Within ML-r2SCAN+rVV10 with HSE06 band edges, the tetragonal TeO2(101)/tetragonal AlInP2(100) [zincblende (110)] interface is found to have a VBO (TeO2 − AlInP2) of -1.79 eV.
ZnP (space group Pbca) was studied in ML-HSE06, where its estimated band gap equals 1.33 eV.
Within ML-r2SCAN+rVV10, a film of rhombohedral BaTiO3(11-20) on orthorhombic SrCO3(001) (remark: this method failed a lab check) is found to have a work of separation per unit area of 0.88 J/m2.
Within ML-r2SCAN+rVV10 with HSE06 band edges, CuAu(101) bonded to PbWO4(101) is found to have a Schottky barrier height for electrons of 2.18 eV.
Within ML-r2SCAN+rVV10, KGa2RuO6 (space group Cmcm) is found to have a bulk modulus K of 69 GPa.
Within ML-r2SCAN+rVV10, Rh at infinite dilution in antimony (space group R-3m, No. 166) is found to have a heat of solution with respect to the pure elemental solute of 0.23 eV.
the Ta2Se–WS2 monolayer interface was studied in ML-r2SCAN+rVV10, where its work of adhesion W_adh for rigid separation equals 0.34 J/m2.
Within ML-r²SCAN, a-Si0.87Sc0.13O1.36N0.38 (remark: a learned potential made the glass) is found to have a ΔE_f of -2.52 eV/atom.